crystal, space group, theory, estimated direct-gap volume deformation potential a_V [eV]
Fe2(TeO4)3, R-3, ML-r2SCAN+U, -3.06